# Learned estimates of DFT results for known or invented materials

With ML-r2SCAN, we obtain for In2 Pt1 Zn2 in I4_1/amd an interband contribution to ε_2 at 1 eV of 36.8. Calculations on Al2 Pt1 Tc1 in Fm-3m with ML-r2SCAN yield an interband contribution to ε_2 at 1 eV of 11.8. Calculations on Hf2 Mn5 Nb1 in Pbam with ML-r2SCAN yield an interband contribution to ε_2 at 1 eV of 36.7. Calculations on Fe2 Mn1 Ni3 Zr2 in P4/mmm with ML-r2SCAN yield an interband contribution to ε_2 at 1 eV of 33.6. Calculations on Hf1 La1 Zn1 in P-62m with ML-r2SCAN yield an interband contribution to ε_2 at 1 eV of 47.6. With ML-r2SCAN, we obtain for Ga1 Ni1 Zr1 in Pmma an interband contribution to ε_2 at 1 eV of 32.0. Calculations on Nb1 Ni2 Pd6 in C2/m with ML-r2SCAN yield an interband contribution to ε_2 at 1 eV of 58. Calculations on Ni1 Rh1 Si1 in P4/nmm with ML-r2SCAN yield an interband contribution to ε_2 at 1 eV of 21.9. With ML-r2SCAN, we obtain for Ag2 Mg3 Pb1 in P6/mmm an interband contribution to ε_2 at 1 eV of 47.8. Calculations on Ba2Y3Nb2Te2Rh9 in P63mc with ML-r2SCAN yield an interband contribution to ε_2 at 1 eV of 31.2. With ML-r2SCAN, we obtain for Hf2S3 in P21/m an interband contribution to ε_2 at 1 eV of 23.5. Calculations on BaCu9Ni3P6F3 in P-62m with ML-r2SCAN yield an interband contribution to ε_2 at 1 eV of 17.9.